Machine-learning estimates, not calculations

## Fm-3m Pd(111) on P63mc CdSe(0001)A
estimated r2SCAN+rVV10 results
remark: this method failed a lab check: work of separation
work of separation: 1.73 J/m²

## C2/m Sc2Si2O7(110) on R-3m YOF(01-12)
estimated r2SCAN+rVV10 results
work of separation: 1.37 J/m²

## film of MgCu2(100) on Al(110)
estimated r2SCAN+rVV10 results
work of separation: 2.78 J/m²

## film of Rh2S3(010) on LaYO3(001)
estimated r2SCAN+rVV10 results
work of separation: 1.55 J/m²

## film of Ta2Si(112) on cubic GeTe(111)
estimated r2SCAN+rVV10 results
remark: this method failed a lab check: work of separation
work of separation: 2.54 J/m²

## film of NiAl(110) on TaN(11-20) [P-62m]
estimated r2SCAN+rVV10 results
work of separation: 2.26 J/m²

## Pm-3m LaPb3(110) on Cmc21 BaZnF4(010)
estimated r2SCAN+rVV10 results
remark: this method failed a lab check: work of separation
work of separation: 0.62 J/m²

## Pm-3m MgAu(110) on Pm-3m FeNi3(110)
estimated r2SCAN+rVV10 results
work of separation: 2.82 J/m²

## film of ZrRh3(110) on ZrNi3(10-10)
estimated r2SCAN+rVV10 results
work of separation: 4.36 J/m²

## film of Mo(111) on TiW(100) [bcc (100)]
estimated r2SCAN+rVV10 results
work of separation: 4.8 J/m²

## film of Cu3VS4(110) on TlAlF4(001)
estimated r2SCAN+rVV10 results
work of separation: 0.41 J/m²

## Im-3m Ta(100) on Pmmn Cu3Ge(001)
estimated r2SCAN+rVV10 results
work of separation: 3.78 J/m²

## film of FeNi3(111) on ThP(100)
estimated r2SCAN+rVV10 results
work of separation: 2.94 J/m²

## film of Nb3Sn(110) on TiSi2(010) [Cmcm]
estimated r2SCAN+rVV10 results
work of separation: 4.77 J/m²

## film of SrPd5(10-10) on TlInSe2(211)
estimated r2SCAN+rVV10 results
remark: this method failed a lab check: work of separation
work of separation: 1.86 J/m²

## P213 PtAl(110) on Fm-3m K2SnCl6(110)
estimated r2SCAN+rVV10 results
remark: this method failed a lab check: work of separation
work of separation: 1.19 J/m²